Machine-learning estimates, not calculations

At the ML-r2SCAN+rVV10 level, AuSn(101̄0)/Mo₃Te₄(011̄2) shows a W_sep of 0.77 J m-2.
At the ML-r2SCAN+rVV10 level, HfMo₂(100)/HfH₂(101) shows a W_sep of 3.21 J m-2.
According to ML-r2SCAN+rVV10, IrO₂(100)/ZnGeN₂(010) (remark: this method failed a lab check: work of separation) has a W_sep of 2.24 J m-2.
At the ML-r2SCAN+rVV10 level, Li(110)/CaWO₄(112) (remark: this method failed a lab check: work of separation) shows a W_sep of 1.23 J m-2.
According to ML-r2SCAN+rVV10, Im-3m Na(110) on Fm-3m SrF2(110) (remark: this method failed a lab check: work of separation) has a W_sep of 0.44 J m-2.
At the ML-r2SCAN+rVV10 level, Fm-3m PaAs(100) on Pmmn Cu3Ge(001) shows a W_sep of 2.08 J m-2.
At the ML-r2SCAN+rVV10 level, Y₅Ge₃(0001)/AlSb(111)A (remark: this method failed a lab check: work of separation) shows a W_sep of 2.14 J m-2.
According to ML-r2SCAN+rVV10, Li(110)/Nb₃Si(100) has a W_sep of 1.91 J m-2.